Surrogate-model predictions

When the orthorhombic Ag₃PS₄(100)/zircon-type YVO₄(100) interface is calculated with surrogate r2SCAN+rVV10, the work of separation is 0.59 J/m2.
When the fcc Pd(110)/monoclinic SrBi₂O₄(100) interface is calculated with surrogate r2SCAN+rVV10 (remark: this method failed a lab check: work of separation), the work of separation is 1.02 J/m2.